Estimated by a model fitted to DFT

surrogate r2SCAN+rVV10 predicts that Pd(100) grown on Gd2BiO2(101) has a work of interfacial separation of 2.44 J/m².
surrogate r2SCAN+rVV10 predicts that NiMnSb(111) grown on LaMg2(111) has a work of interfacial separation of 2.25 J/m².
surrogate r2SCAN+rVV10 gives Fe4N(100) grown on SrPd2(110) a work of interfacial separation of 3.09 J/m².
surrogate r2SCAN+rVV10 gives TiSi(210) grown on BaMg2Bi2(10-11) (remark: this method failed a lab check: work of separation) a work of interfacial separation of 0.95 J/m².